Compound & Symmetry & Functional & Shear modulus [GPa] \\
\hline
Ba3Ge4Se & I4/mcm & ML-r2SCAN+rVV10 & 22.3 \\
Mg$_{3}$ZnInGa$_{7}$Te$_{16}$ & P-4, tetragonal & ML-r²SCAN & 17.6 \\
ZnHfCl$_{6}$ & P-31c, trigonal & ML-r2SCAN+D4 & 8.9 \\
Ba$_{2}$Mg$_{6}$Ag$_{3}$ & P-62m, hexagonal & ML-r²SCAN & 10.6 \\
MgSnTe$_{3}$ & P2$_{1}$/m, monoclinic & ML-r2SCAN+rVV10 & 11.9 \\
melilite-type La$_{2}$Be$_{2}$GeO$_{7}$ & - & ML-r²SCAN & 75 \\
La$_{4}$MgHf$_{2}$ & I-42m, tetragonal & ML-r²SCAN & 19.0 \\
Co$_{3}$Ga$_{2}$Sn$_{2}$ & Immm, orthorhombic & ML-r²SCAN & 68 \\